Crystal, Symmetry, System, Functional, Remark, Result
Mg4Co4Rh4SnSb3, Cmmm, -, ML-DFT-r2SCAN, -, compression modulus 138 GPa
Zr3Si3PbO14, P42/mnm, O vacancy, ML-r2SCAN with HSE06 band edges, further charges may be stable, (-/0) CTL above the VBM 2.95 eV
bilayer CuAlP2Se6, -, -, ML-r2SCAN+rVV10, this method failed a lab check, ideal work of separation 0.270 J/m²
OsIr3Mo4O16, No. 187, -, ML-DFT-r2SCAN, without LO-TO splitting, ω_max(Γ) 766 cm-1